Machine-learning estimates, not calculations

wurtzite gallium mononitride, Mn_i diffusion, +3 charge state; ML-HSE06; migration barrier 1.4 eV